Predictions of a model fitted to DFT for materials that may not exist (not simulated directly).

According to ML-DFT-r2SCAN, LiInF4 (lithium indium fluoride) [I41/a, tetragonal] has a conduction-band effective mass of 0.58 m₀.

At the ML-DFT-r2SCAN level, the (100) surface of CrIr2O7 [Cmc21] shows a work function of 6.74 eV.

At the ML-r2SCAN+rVV10 level, a film of Cd(0001) on CeO2(111) (remark: this method failed a lab check) shows a W_sep of 0.78 J/m^2.

According to an ML model of a dielectric-dependent hybrid + spin-orbit coupling, BaSn0.5Ge0.5O3/LaAl0.25Ga0.75O3 on SrGeO3(001) (remark: this method failed a lab check) has a valence band offset Ev(BaSn0.5Ge0.5O3) − Ev(LaAl0.25Ga0.75O3) of -0.33 eV.

According to ML-r2SCAN and HSE06, YLu3SbAsO10 [Cmc21] has a static dielectric constant κ of 15.2.

According to ML-r2SCAN with HSE06's shift, melt-quenched amorphous (Nb2O5)0.379(ZrO2)0.621 (remark: a learned potential made the glass; this method failed a lab check) has a predicted optical gap E_opt from Tauc extrapolation of 4.29 eV.

At the ML-DFT-r2SCAN level, CuAlGeTe4 [I-4, tetragonal] shows a mean κ_lat at room temperature with no phonon–isotope scattering (r2SCAN phonon BTE) of 5.2 W m⁻¹ K⁻¹.

According to ML-DFT-r2SCAN, amorphous Si57Sr30Ni13 oxide (remark: a learned potential made the glass) has a zero-frequency dielectric constant of 7.8.

At the ML-r2SCAN+rVV10 level, a neutral vacancy on the tellurium sublattice (VTe) in Mg3In2Te6 (magnesium indium telluride) [C2, monoclinic] (Te-rich) shows a formation enthalpy of 2.05 eV.

According to ML-r2SCAN+rVV10, melt-quenched amorphous Sr7P8Te39S46 (remark: a learned potential made the glass) has a formation energy E_f of -0.14 eV/atom.

According to ML-DFT-r2SCAN, the (21-1) surface of Ba10In2Pd3Pt3 intermetallic [C2/m, monoclinic] has a work function of 2.36 eV.

According to ML-optB86b-vdW, CaBi2O4 (calcium bismuth oxide) [C2, monoclinic] has a ΔEf of -1.82 eV/atom.